Estimates, from a fitted model

Columns: ML-estimated band-gap energy [electronvolts]; ML-estimated Debye characteristic temperature [K]
CCuI0.04NO0.05S0.95, 3.77 246
GaSb0.72As0.28, 0.67 287
Co5Y3O12, 1.65 563
Lu$_{2}$S$_{2.85}$Se$_{0.15}$, 2.93 265
HoNi0.92Sb0.9As0.1, 0.17 318
Sr4Ge3I2O9, 4.18 292
Mg$_{0.95}$Zn$_{0.05}$O, 7.34 896
Cs2Sr(SeO3)2, 5.05 227